Surrogate-model predictions for materials that may not exist:

amorphous W46Al43B11 oxynitride with 25% N
functional: ML-DFT (r2SCAN)
remark: a learned potential made the glass
dielectric constant κ (static): 10.5

glassy Sn-Zr-Ti-O (cation ratio Sn:Zr:Ti = 76:21:3)
functional: ML-DFT (r2SCAN)
remark: a learned potential made the glass
dielectric constant κ (static): 16.1